A machine-learned model estimated all of the following values to approximate the stated functional; they are not calculations or measurements. Some random noise has been added.

The predicted work of separation after relaxation for Be(0001) in contact with rhombohedral MoB2-type MoB2(10-14) across an interface containing Si at a coverage of 0.38 ML (remark: not checked against measurements), using estimated r2SCAN, is 1.30 J/m2.
[estimated HSE06] The pairing energy (isolated neutral defects minus neutral pair, positive if bound) for the 1NN complex of an extra Fe atom between lattice sites with interstitial Ag in SnO2 is 0.44 eV.
Based on estimated r2SCAN, the interfacial work of separation for Ru(0001) bonded to CaF2(111) (fluorite structure) with 3/4 ML of N in between (remark: not checked against measurements) is estimated at 0.16 J/m2.
System: the Sn(100)/α-MoB-type WB(110) interface after the addition of 3.6 H atoms per square nanometre (remark: this method has passed no lab check, and failed one on pairs that react); functional: estimated r2SCAN+rVV10; work of separation: about 1.3 J/m2.
Turning to Zn at an interstitial site located at the Si(111)/CaGe2 boundary (remark: an idealized interface), the estimated r2SCAN segregation energy (energy change on moving the dopant from inside the semiconductor to its most stable interface site) amounts to -0.03 eV.
Turning to a cluster of two C and two S substituted next to a vacancy in silicon (remark: all defects neutral), the estimated HSE06 overall binding energy amounts to 6.8 eV.
The short answer is that the estimated HSE06 neutral-state binding energy for silicon containing Ru on a host lattice site and one Pd atom in an interstitial position as nearest neighbours is about 1.38 eV.
In the case of a dopant-vacancy complex of composition Sn2Mg2V in Ge (Fd-3m) (remark: all defects neutral), the overall binding energy from estimated HSE06 is 3.90 eV.
Turning to substitutional Y on the Si site next to an interstitial Co atom in SiGe (F-43m) (remark: all defects neutral), the estimated HSE06 binding energy amounts to about 2.0 eV.
For reference, the estimated r2SCAN relaxed work of separation (cost per unit area of detaching the film, with the impurity on the more favourable face) for Sn(100) bonded to rutile-type SnO2(101) with an amount of Si equivalent to 0.17 ML in between (remark: not checked against measurements) is 0.2 J/m².
